Estimated by a model fitted to DFT

formula & space group & system & functional & remark & result \\
\hline
baddeleyite-type hafnium(IV) oxide & - & Zr–Be defect pair (Zr_Hf–Be_i) & estimated HSE & shallow levels aren't counted & E(0/−) - E_VBM 5.39 eV \\
cubic diindium trioxide & - & S–Zr defect pair (S_O–Zr_In) & ML-predicted HSE & - & complex binding energy ((S_O-Zr_In)⁺ from S_O⁰ + Zr_In⁺, positive means attraction) -0.25 eV \\
elemental silicon-I & - & defect pair of H in an interstitial position and vanadium in an interstitial position & ML-estimated HSE & - & complex binding energy (EF = Ev + Eg/2, positive means attraction) 1.48 eV \\
β-gallium sesquioxide & C2/m & Mg–W defect pair (Mg_Ga–W_Ga) & surrogate HSE & - & complex binding energy ((Mg_Ga-W_Ga)⁺ from Mg_Ga⁻ + W_Ga²⁺, positive means attraction) 0.87 eV \\
BN & F-43m & C on N's site next to Nb on B's site & estimated HSE & - & complex binding energy ((C_N-Nb_B)⁺ from C_N⁻ + Nb_B²⁺, positive means attraction) 2.25 eV \\
3C-carborundum & F-43m & B–O defect pair (B_C–O_i) & ML-predicted HSE & - & complex binding energy (p-type limit, EF = Ev, positive means attraction) 2.53 eV \\
wurtzite aluminium nitride & P6_3mc & Sc–Fe defect pair (Sc_Al–Fe_i) & ML-HSE & - & complex binding energy (EF = Ev + Eg/2, positive means attraction) 0.26 eV \\
sapphire (aluminum(III) oxide) & - & Li–Cl defect pair (Li_Al–Cl_i) & surrogate HSE & shallow levels aren't counted & E(2+/+) - E_VBM 0.44 eV \\
baddeleyite (zirconium(IV) oxide) & - & B–O defect pair (B_Zr–O_Zr) & estimated HSE & - & complex binding energy ((B_Zr-O_Zr)²⁺ from B_Zr⁰ + O_Zr²⁺, positive means attraction) 1.33 eV \\
wurtzite GaN & P63mc & Cl on N's site next to interstitial Fe & ML-predicted HSE & shallow levels aren't counted & E(4+/3+) - E_VBM 0.15 eV \\
zircon (ZrSiO4) & - & Lu–vacancy defect pair (Lu_Zr–Va_Zr) & estimated HSE & shallow levels aren't counted & E(0/−) - E_VBM 1.36 eV \\